Calculated results with some random noise added

silicon, antimony at a silicon site next to a silicon interstitial; approximate HSE06 (remark: the host may rearrange around Sb_Si–Si_i(-1)); stabilization energy of the pair in Sb_Si(+1) + Si_i(-1) + e⁻ → Sb_Si–Si_i(-1): 0.75 eV
4H-SiC, Sc in place of one Si atom beside a B_C substitution; approximate HSE06 (remark: B_C–Sc_Si can rearrange into a lower defect); complex binding energy with E_F at mid-gap: -0.37 eV
HfZrO4 (space group Pc), nearest-neighbor pair of a La atom occupying a Hf site and C substituting for O, an ordered alloy; approximate HSE06; complex binding energy, C_O(-2) + La_Hf(-1) → C_O–La_Hf(-3): -0.84 eV
β-Si3N4, Ge on Si's site next to interstitial O; approximate HSE06 (remark: the host may rearrange around Ge_Si–O_i(-2); the host may rearrange around O_i(-2)); stabilization energy of the pair in Ge_Si(0) + O_i(-2) → Ge_Si–O_i(-2): 0.43 eV
monoclinic HfO2, first-neighbour pair formed by one Zr atom in place of a host Hf atom and the Zr_Hf substitutional defect; approximate HSE06; charge-conserving binding energy for Zr_Hf(0) + Zr_Hf(0) → Zr_Hf–Zr_Hf(0): 0.29 eV